Machine-learning estimates for materials that may not exist.

* W (wolfram) (space group Pm-3n, #223), isolated Al solute atom: ML-DFT-r2SCAN E_sol relative to the pure solute element 0.0 eV
* melt-quenched amorphous Al0.02As0.17S0.81: an ML model of a learned potential mass density 2.4 g/cm^3